Neural-network predictions for real and hypothetical materials (not calculations)

ML-r²SCAN predicts that a (0001) slab of hexagonal Zr5As4 in No. 193 has a work function of 3.4 eV.

ML-r²SCAN predicts that amorphous Al63Hf26Zr11 oxide (remark: a learned potential made the glass) has a static dielectric constant of 13.